Surrogate-model predictions

{"compound": "SiC", "system": "Bi_Si + V_Si complex [+1], 3C", "method": "surrogate HSE06", "long-range migration barrier [eV]": 7.06}